ML estimates for materials that may not exist (not calculations)

Compound & Method & Remark & W_sep (unrelaxed) [J/m²] \\
\hline
crystalline Al3V deposited on a-ZrO2 & ML-r2SCAN & a learned potential made the glass & 2.18 \\
Co3W deposited on a-ZrO2, interfacial oxygen 7 nm⁻² & ML-r2SCAN & a learned potential made the glass & 2.62 \\
ReZr deposited on a-ZrO2 & ML-r2SCAN & a learned potential made the glass & 3.93 \\
AuY on amorphous HfO2 with 2 O/nm² between them & ML-r2SCAN & a learned potential made the glass & 3.48 \\
crystalline HfTi deposited on a-HfO2 & ML-r2SCAN & a learned potential made the glass & 4.27 \\
Ru3Ir deposited on a-ZrO2, interfacial oxygen 2 nm⁻² & ML-r2SCAN & a learned potential made the glass & 2.18 \\
MoTa on amorphous ZrO2 & ML-r2SCAN & a learned potential made the glass & 3.28 \\
largely disordered La on amorphous HfSiO4 with 7 O/nm² between them & ML-r2SCAN & a learned potential made the glass & 2.92 \\
Au3Mo deposited on a-SiO2 & ML-r2SCAN & a learned potential made the glass & 0.11 \\
Ni3W on amorphous Al2O3 & ML-r2SCAN & a learned potential made the glass & 1.51 \\
AlW on amorphous ZrO2 with 4.5 O/nm² between them & ML-r2SCAN & a learned potential made the glass & 3.33 \\
Al3Ni deposited on a-ZrO2, interfacial oxygen 4.5 nm⁻² & ML-r2SCAN & a learned potential made the glass & 3.20 \\
TaV deposited on a-Al2O3 & ML-r2SCAN & a learned potential made the glass & 3.13 \\
CuOs deposited on a-HfSiO4, interfacial oxygen 2 nm⁻² & ML-r2SCAN & a learned potential made the glass & 1.19 \\
largely disordered Ti3Tl deposited on a-Al2O3 & ML-r2SCAN & a learned potential made the glass & 2.90 \\
crystalline Be3Cd deposited on a-Al2O3 & ML-r2SCAN & a learned potential made the glass & 2.13 \\
largely disordered AuRu deposited on a-HfO2, interfacial oxygen 2 nm⁻² & ML-r2SCAN & a learned potential made the glass & 1.83 \\
Ta3Ti deposited on a-ZrO2 & ML-r2SCAN & a learned potential made the glass & 4.03 \\
crystalline HfPbC2 deposited on a-HfO2 & ML-r2SCAN & a learned potential made the glass & 1.30 \\
Al3Ti deposited on a-HfSiO4, interfacial oxygen 4.5 nm⁻² & ML-r2SCAN & a learned potential made the glass & 1.67 \\
GaPb deposited on a-HfO2 & ML-r2SCAN & a learned potential made the glass & 0.35 \\
AlBe on amorphous Al2O3 & ML-r2SCAN & a learned potential made the glass & 1.98 \\
Co3Au deposited on a-ZrO2 & ML-r2SCAN & a learned potential made the glass & 1.06 \\
crystalline Hf3Sn deposited on a-ZrO2 & ML-r2SCAN & a learned potential made the glass & 3.93 \\